formula	symmetry	method	ion-clamped dielectric constant
AgGaSiSe4	I-4	ML-HSE	6.39